Q: What does ML-DFT (r2SCAN) give for SrMgCuC2 [I-4m2]?
A: The unscreened plasma frequency is 4.05 eV.